Predictions of a model fitted to DFT for real and hypothetical materials (not simulated directly).

When a vacancy on the O sublattice (V(O)) in KNaNdTaO5 [P4/nmm] is calculated with ML-r2SCAN with HSE06 band edges (remark: further charges may be stable; 4f levels left out), the (1+/0) thermodynamic transition level above the valence band edge is 4.03 eV.